Estimated by a model fitted to DFT

Xe(111)/Ca₃SiO(110) by ML-r2SCAN+rVV10 => ideal work of separation (W_sep) 0.2 J/m^2
Al(100)/BaCu₂Se₂(001) by ML-r2SCAN+rVV10 (remark: this method failed a lab check: work of separation) => ideal work of separation (W_sep) 1.7 J/m^2
Pd₃Sn(110)/BaSnO₃(100) by ML-r2SCAN+rVV10 (remark: this method failed a lab check: work of separation) => ideal work of separation (W_sep) 1.8 J/m^2
FeNi(001)/Te₃SeO₈(001) by ML-r2SCAN+rVV10 (remark: this method failed a lab check: work of separation) => ideal work of separation (W_sep) 2.8 J/m^2
SnO₂(101)/TiS₃(001) by ML-r2SCAN+rVV10 => ideal work of separation (W_sep) 0.4 J/m^2
HgIn(10-14)/HfB₂(0001) by ML-r2SCAN+rVV10 => ideal work of separation (W_sep) 3 J/m^2
PbCl₂(100)/TaRuSb(110) by ML-r2SCAN+rVV10 => ideal work of separation (W_sep) 1.2 J/m^2
CuAu(101) on BiOCl(001) (matlockite structure) by ML-r2SCAN+rVV10 (remark: this method failed a lab check: a work of adhesion's change between two substrates) => separation work 0.4 J/m^2
Zr(0001) on NaTaO₃(120) by ML-r2SCAN+rVV10 (remark: this method failed a lab check: a work of adhesion's change between two substrates) => separation work 2.3 J/m^2
Cu(001) on VB(101) (CrB structure) by ML-r2SCAN+rVV10 (remark: this method has passed no lab check, and failed one on pairs that react) => separation work 3.5 J/m^2
Au(111)/cubic NbN(100) by ML-r2SCAN+rVV10 => ideal work of separation (W_sep) 1.9 J/m^2
CrB(010)/RbCl(100) by ML-r2SCAN+rVV10 (remark: this method failed a lab check: work of separation) => ideal work of separation (W_sep) 0.3 J/m^2
MnAl(001)/Ti₅Se₄(110) by ML-r2SCAN+rVV10 => ideal work of separation (W_sep) 1.7 J/m^2
Mo₃Ga(110)/LaPb₃(110) by ML-r2SCAN+rVV10 => ideal work of separation (W_sep) 3 J/m^2
ScAlN₂(100) [wurtzite (11-20)]/SiO₂(101) (P4₁2₁2) by ML-r2SCAN+rVV10 => ideal work of separation (W_sep) 2.4 J/m^2
W₂C(111)/SrZrN₂(10-14) by ML-r2SCAN+rVV10 (remark: this method failed a lab check: work of separation) => ideal work of separation (W_sep) 2.9 J/m^2